KTlI$_4$O$_{12}$ (P1, No. 1)
functional: ML-r²SCAN
remark: without LO-TO splitting
ω$_{max}$(Γ): 831 1/cm